Estimates, from a fitted model

For each compound: ML-estimated heat of formation [eV/atom]; ML-estimated Debye temperature [K]
Sr3WO4, -2.69, 361
TmSBr, -2.29, 188
Fe2.78Al0.1078B0.0022O4, -1.75, 565
BaCa4ZnN4, -0.84, 364
LiReSe4, -0.52, 183
SmAlTe3, -1.15, 185
Ti3As11, -0.46, 371
Br2O3 (dibromine trioxide), -0.04, 188
Y5Se7, -2.15, 249
KAg9O5, -0.28, 164
NbAl1.84Cu0.16, -0.42, 500
S5V2, -0.83, 326
Ca2MgSi2S7, -1.54, 351
AgTe2, -0.05, 167
RbB, 0.12, 173
Te5Sb3, -0.12, 159
orthorhombic Mo3C2 (Pnma), -0.15, 622
ZrSb0.0096C0.9514, -1.06, 703
NiIrF6, -1.80, 270
Mg3SiGe3O8, -2.40, 465
RbInBr4, -1.40, 115
Eu6O11, -3.12, 381
cubic Co2SO4 (Fd-3m), -1.35, 442
As4C6S4, 0.40, 172
MnS6O13, -1.31, 257
RuPd, 0.07, 406
YInS3, -1.54, 263
monoclinic SiH4 (silane) (C2/c), 0.04, 232
Sm2MnO4, -3.30, 394
CaRuF6 (R-3m), -2.77, 289
LaCo, -0.09, 177
Ru0.85Tb0.15S1.96, -0.76, 422